Machine-learning estimates, not calculations

Within ML-estimated r2SCAN+rVV10, V(110) [Im-3m] grown on Ni3Sn4(100) [C2/m] is found to have a work of interfacial separation of 3.61 J/m^2.